According to ML-DFT-r2SCAN, the (111) surface of Ti3NiN (Cmcm) has a work function of 3.94 eV. At the ML-r2SCAN with HSE06 band edges level, Y3Si5 deposited on aluminum nitride (000-1) (remark: this method failed a lab check) shows an electron barrier of 2.04 eV. According to ML-r2SCAN+rVV10, P4O2S3 (P-1) has a mean electron mass of 1.70 m_e. At the ML-r2SCAN+rVV10 level, scandium trialuminide (100) (Pm-3m) deposited on Sr3Ti2O7 (001) (I4/mmm) (remark: this method failed a lab check) shows a work of separation of 1.42 J/m². At the ML-DFT-r2SCAN level, Cu3Au2Ga2 (C2/m) shows a plasma frequency of 6.92 eV. At the ML-r2SCAN+rVV10 with HSE06 band edges level, indium oxide (100) (Ia-3) contacted by aluminum (100) (Fm-3m) (remark: this method failed a lab check) shows an electron barrier of -0.50 eV. At the ML-DFT-r2SCAN level, CrMnTeO6 (P-31c) shows an electronic permittivity of 6.66. According to ML-r2SCAN+rVV10 with HSE06 band edges, F on S's site in BS (R-3m) (remark: further charges may be stable) has a transition level above valence band (0/-1) of 1.98 eV. At the ML-DFT-r2SCAN level, barium dissolved at low concentration in Zr (Im-3m) shows a heat of solution from its element of 2.23 eV. According to ML-r2SCAN+rVV10 with HSE06 band edges, fluorine replacing sulfur in SrS (Fm-3m) (growth conditions most conducive to defect formation) (remark: further charges may be stable) has a formation energy with Fermi level in mid gap of -0.56 eV. According to ML-DFT-r2SCAN, the interchange of one Cu atom and one Y atom in Y4Cu3Co2 (P2/m) (charge: 0) has an energy to exchange two nearby atoms of 2.00 eV. At the ML-DFT-r2SCAN level, SrTi7O16 (P-1) shows a bulk modulus of 131 GPa. According to ML-DFT-r2SCAN, Cs2KRhF6 (Fm-3m) has a static permittivity of 6.03. At the ML-r2SCAN with HSE06 band edges level, antisite zinc on the silicon sublattice in chalcopyrite ZnSiSb2 (remark: further charges may be stable) shows a transition level above valence band (0/-1) of 0.04 eV. At the ML model of the study of adsorption in HSE06 (starting from r2SCAN's structures) level, the (11-23) surface of HgSbAs (R3m) shows an adsorption energy of O by HSE06 of 1.25 eV. According to ML-DFT-HSE06, Ga2Te3 (I41md) has an electronic permittivity of 6.87.